# Approximate values from a learned model for possibly hypothetical materials (not calculations)

With ML-r2SCAN+U, we obtain for RbAg2FeV2O8 (P-3) a highest phonon frequency of 942 cm-1.
Calculations on Sb(Te2O5)(HTeO3) (P21/c) with ML-r2SCAN+U yield a magnetic moment of 0.000 μB per atom.
With ML-r2SCAN+rVV10 with HSE06 band edges, we obtain for TiSi (210) (Pnma) on top of Cu2SiS3 (010) (Cc) (remark: this method failed a lab check) a hole barrier of 1.07 eV.
With ML-r2SCAN + spin-orbit coupling, we obtain for Sr8B4I3N8Cl (I4132) a valence spin splitting of 0.00 meV.
Calculations on a-Sn14As23Se63 (at.%) with ML-r2SCAN+rVV10 (remark: a learned potential made the glass) yield a mean bond length of 2.514 Å.
With ML-r²SCAN, we obtain for Ca12Pd6Al (Im-3) a Debye temperature of 225 K.
With ML-HSE06, we obtain for Na2KBr3 (Pmc21) an estimated least direct gap with spin-orbit coupling of 5.21 eV.
With ML-r2SCAN shifted to the HSE06 gap, we obtain for NpBrO5 (I4122) an estimated onset above band gap of 0.094 eV.